ML-r2SCAN predicts that K3Se3Cl (space group Amm2) has an electronic permittivity by r2SCAN of 3.58.

ML-r2SCAN predicts that KH4INF (space group Aem2) has an electronic permittivity of 2.53.

ML-r2SCAN gives K2InAgIrI3Cl6 (space group C2) an electronic permittivity by r2SCAN of 3.62.

ML-HSE06 gives Cs3NpN4(NH)2·3H2O (space group C2/c) an electronic permittivity of 2.93.

ML-HSEsol gives MgZn2Ge3P6 (space group I4/mmm) an electronic permittivity of 10.4.

ML-r2SCAN and r2SCAN+rVV10 gives SiGe5Te3SeS3 (space group P-1) an electronic permittivity of 10.9.

ML-HSE06 predicts that Be8B2Cl5F17 (space group Pmm2) has an electronic permittivity of 1.96.

ML-r2SCAN predicts that Zn2NBr (space group Pna21) has an electronic permittivity of 4.78.

ML-HSE06 predicts that Pr2Ti2O5Se2 (space group I4/mmm) has an electronic permittivity of 6.11.

ML-r2SCAN+U and HSE06 predicts that Ba4Ta2O9 (space group P-3c1) has an electronic permittivity of 3.59.

ML-r2SCAN gives CsKPdPbF6 (space group P-1) an electronic permittivity by r2SCAN of 2.83.

ML-HSE06 predicts that NaNi(SO4)Au·2H2O (space group P21/m) has an electronic permittivity of 2.91.

ML-HSE06, on the structure from r2SCAN+U predicts that MgMnF5 (space group P-1) has an electronic permittivity of 2.21.

ML-r2SCAN predicts that La4Tl3Sb3W3C2O28 (space group Pm) has an electronic permittivity by r2SCAN of 3.91.

ML-HSE06 predicts that Gd4Ga4O11 (gadolinium gallium oxide) (space group Pm) has an electronic permittivity of 4.78.

ML-HSE06 gives Gd7Cu16TaO32 (gadolinium copper tantalum oxide) (space group P1) an electronic permittivity of 6.23.

ML-r2SCAN gives Mg2CdTe3 (magnesium cadmium telluride) (space group Cc) an electronic permittivity by r2SCAN of 5.66.

ML-r2SCAN+rVV10 and HSE06 predicts that Ba5MnSe6 (space group C2/m) has an electronic permittivity of 5.15.

ML-r2SCAN predicts that Sr3TeS2 (space group P-3m1) has an electronic permittivity by r2SCAN of 4.71.

ML-r2SCANh predicts that Re2O7 (space group R-3) has an electronic permittivity of 3.05.

ML-HSE06 predicts that MnCl2 (space group C2/m) has an electronic permittivity of 3.19.

ML-r2SCAN predicts that ZnGa2Se2S2 (space group C2) has an electronic permittivity of 6.13.

ML-r2SCAN predicts that KZn4Ta3O12 (potassium zinc tantalum oxide) (space group R3) has an electronic permittivity of 4.37.

ML-r2SCAN gives Sc6In2S3O9 (space group P63mc) an electronic permittivity by r2SCAN of 5.55.

ML-HSE06 predicts that ZnNiF6 (zinc nickel fluoride) (space group R-3) has an electronic permittivity of 3.25.

ML-HSE06, on the structure from r2SCAN predicts that Ac4Ga2O9 (actinium gallium oxide) (space group P21/c) has an electronic permittivity of 3.55.

ML-HSE06 gives LaCd3In3O9 (lanthanum cadmium indium oxide) (space group P-421m) an electronic permittivity of 4.27.

ML-r2SCAN+rVV10 and HSE06 gives Cd8BeTe9 (cadmium beryllium telluride) (space group C222) an electronic permittivity of 7.32.

ML-HSE06, on the structure from r2SCANh predicts that NaNdO2 (space group R-3m) has an electronic permittivity in HSE06 of 3.37.

ML-r2SCAN predicts that CsPaB2O6 (space group Pmn21) has an electronic permittivity of 3.01.

ML-HSE06 gives NaLiMnRhO6 (space group P21) an electronic permittivity of 7.81.

ML-r2SCAN and r2SCAN+rVV10 predicts that Sc4AlZn4Ga3Te8Se8 (space group P-1) has an electronic permittivity of 7.88.